Machine-learning estimates, not calculations

Substitutional Be on the Zn sublattice paired with Cl on the O site in wurtzite ZnO was studied in ML-HSE06, where its binding energy of the complex formed via Be_Zn(0) + Cl_O(+1) → Be_Zn–Cl_O(+1) equals 0.41 eV.

Within ML-estimated HSE06, the H interstitial next to the Ni-on-In substitution in CuAu-type InGaAs2 (an ordered alloy) is found to have a binding energy (positive if they attract) (Fermi level at the conduction band's bottom) of 0.8 eV.

Ru(i) carrying total charge +4 in wurtzite GaN was studied in surrogate r2SCAN, where its migration barrier equals 2.32 eV.

Y on the Hf sublattice with one Na atom in place of a host Zr atom as its nearest neighbour in HfZrO4 (Pc) (an ordered alloy) was studied in ML-estimated HSE06, where its binding energy of the 0 complex equals 0.76 eV.

A Mg_Al substitution beside substitutional As on the Al sublattice in α-Al2O3 was studied in ML-HSE06 (remark: shallow levels aren't counted), where its ε(+1/-1) − E_V equals 4.3 eV.

Within ML-predicted HSE06, Cu on O's site next to Si on Cu's site in Cu2O (Pn-3m) is found to have a binding energy, neutral complex from neutral partners of 1.96 eV.

Within ML-HSE06, a complex of a B_Hf substitution and an extra, interstitial O atom in monoclinic HfO2 (P21/c) (remark: shallow levels aren't counted) is found to have a thermodynamic charge transition level (0/-1) from the valence band of 1.66 eV.

Within ML-predicted HSE06, the Cu_Si-Zn_Si complex in Si2N2O (Cmc21) (remark: shallow levels aren't counted) is found to have a ε(-2/-3) referenced to the valence band edge of 2.94 eV.